Estimated by a model fitted to DFT

{"formula": "Pm-3m Ni3Ge(110) on P31c Ge3N4(10-10)", "xc": "ML-r2SCAN+rVV10", "remark": "this method failed a lab check: work of separation", "work of separation [J/m²]": 3.03}
{"formula": "P6/mmm ScB2(10-11) on Pm-3m LaZn(110)", "xc": "ML-r2SCAN+rVV10", "work of separation [J/m²]": 2.48}